## La-Mg-Zn-Ag compound La13Mg3Zn3Ag7 [R3m, No. 160]
ML-r²SCAN results
minimum unscreened plasma frequency: 1.80 eV

## Y4Zn4B4Ir7Ru [Cmcm]
ML-r²SCAN results
minimum unscreened plasma frequency: 2.10 eV

## Ba-Ca-La-Au compound BaCa2LaAu4 [R-3m, No. 166]
ML-r²SCAN results
minimum unscreened plasma frequency: 3.13 eV

## Ru-Pd-Pt compound Ru2PdPt9 [P4/mmm, No. 123]
ML-r²SCAN results
minimum unscreened plasma frequency: 3.68 eV

## Sn-Pb compound Sn5Pb [C2/m, No. 12]
ML-r²SCAN results
minimum unscreened plasma frequency: 8.21 eV

## Ba-Ir-Ga compound Ba3Ir2Ga2 [P3m1, No. 156]
ML-r²SCAN results
minimum unscreened plasma frequency: 1.77 eV

## La-Co-Ni compound La4CoNi [P4/mmm, No. 123]
ML-r²SCAN results
minimum unscreened plasma frequency: 2.98 eV

## niobium palladium telluride NbPd3Te [Pmmm, No. 47]
ML-r²SCAN results
minimum unscreened plasma frequency: 1.74 eV

## Sc-Co-Ir-Zn compound Sc2CoIrZn4 [Amm2, No. 38]
ML-r²SCAN results
minimum unscreened plasma frequency: 2.44 eV

## Hf-Zr-Sc-Ir compound Hf2Zr3Sc3Ir4 [Pmc21, No. 26]
ML-r²SCAN results
minimum unscreened plasma frequency: 1.80 eV

## SrCu2P4 [Fddd]
ML-r²SCAN results
minimum unscreened plasma frequency: 1.28 eV

## Au2MnGeC [P4/mmm, No. 123]
ML-r²SCAN results
minimum unscreened plasma frequency: 3.48 eV

## Au8Al2Ge [C2/m]
ML-r²SCAN results
minimum unscreened plasma frequency: 4.97 eV

## Ba-Pt-Zr compound Ba3Pt2Zr9 [Immm, No. 71]
ML-r²SCAN results
minimum unscreened plasma frequency: 1.53 eV

## TmPdZn [P-62m]
ML-r²SCAN results
minimum unscreened plasma frequency: 3.33 eV

## La2PdNi3Cu4 [P-4m2]
ML-r²SCAN results
minimum unscreened plasma frequency: 2.77 eV

## hafnium niobium aluminum boride HfNb2AlB8 [P6/mmm, No. 191]
ML-r²SCAN results
minimum unscreened plasma frequency: 4.62 eV

## Sr-In-Sn compound SrIn5Sn2 [Immm, No. 71]
ML-r²SCAN results
minimum unscreened plasma frequency: 4.40 eV

## yttrium zirconium nitride YZr2N3 [P1, No. 1]
ML-r²SCAN results
minimum unscreened plasma frequency: 4.87 eV

## BaV18Fe15Ag4Ru4 [Pmma]
ML-r²SCAN results
minimum unscreened plasma frequency: 1.28 eV

## YHf3Si8Ni4 [R-3, No. 148]
ML-r²SCAN results
minimum unscreened plasma frequency: 1.89 eV

## Ba5Sr5Si6Pd2 [P4/mmm, No. 123]
ML-r²SCAN results
minimum unscreened plasma frequency: 0.49 eV

## palladium copper antimonide PdCu3Sb2 [P3, No. 143]
ML-r²SCAN results
minimum unscreened plasma frequency: 4.06 eV

## silver copper manganese oxide AgCu3Mn4O12 [Pmna, No. 53]
ML-r2SCAN+U results
minimum unscreened plasma frequency: 1.08 eV

## calcium lanthanum copper silicide Ca2LaCu2Si2 [R-3m, No. 166]
ML-r2SCAN+rVV10 results
minimum unscreened plasma frequency: 2.04 eV

## Ag9Ti8Ca21C9N4 [Cmmm, No. 65]
ML-r²SCAN results
minimum unscreened plasma frequency: 1.04 eV

## Tl-Ag-Au compound Tl9Ag2Au [P-42m, No. 111]
ML-r²SCAN results
minimum unscreened plasma frequency: 5.02 eV

## zinc gallium bismuth selenide ZnGaBiSe [P3m1, No. 156]
ML-r²SCAN results
minimum unscreened plasma frequency: 0.51 eV

## Mg-Pt-Cu compound Mg4Pt5Cu [P4/mmm, No. 123]
ML-r²SCAN results
minimum unscreened plasma frequency: 6.10 eV

## Ni2AuTe6 [P-31m]
ML-r2SCAN+rVV10 results
minimum unscreened plasma frequency: 4.29 eV

## Yb2Zr3TiP4 [Cmmm]
ML-r²SCAN results
minimum unscreened plasma frequency: 1.53 eV

## Al-Ga-Sn compound Al2GaSn [P63mc, No. 186]
ML-r²SCAN results
minimum unscreened plasma frequency: 7.57 eV